Estimates only: a machine-learned model predicted what each named method would give, and no value below is a calculation or measurement. Some random noise has been added.

Checked the estimated r2SCAN relaxed work of adhesion for Ag(001)/Al-terminated Ti2AlC(0001) with 8.3 sulfur atoms per square nanometre between film and substrate (remark: not checked against measurements) and got 0.5 J m⁻².
The table lists the estimated r2SCAN segregation energy (minimum dopant energy over interface sites minus its energy within the semiconductor) for one sulfur atom in an interstitial position where ScSi (CrB type) meets Ge(110) (remark: an idealized interface) as about -3.17 eV.
Here the interfacial work of separation for Ti2N(110) covered first with sulfur at a coverage of 1/3 ML and then with NiAl(110) (remark: not checked against measurements) is given by estimated r2SCAN as 0.59 J m⁻².
The short answer is that the estimated HSE06 incremental binding energy (separate cluster and interstitial minus the combined complex, all neutral) for a vacant site bordered by four Sn in substitutional positions in diamond cubic Si (Fd$\bar{3}$m) with scandium at an interstitial site attached is 1.6 eV.
This section concerns Cu on Ge's site next to interstitial Cl in diamond-cubic Ge (Fd-3m), whose binding energy (positive if they attract) (between neutral defects) in estimated HSE06 is 0.80 eV.
